Machine-learning estimates, not calculations

When Cmcm BaPd(010) on R-3m NaHoS2(10-14) is calculated with surrogate r2SCAN+rVV10 (remark: this method failed a lab check: work of separation), the work of separation is 0.8 J/m². When pyrite-type PdAs$_{2}$(100)/orthorhombic BiInO$_{3}$(100) is calculated with surrogate r2SCAN+rVV10 (remark: this method failed a lab check: work of separation), the work of separation is 0.95 J/m².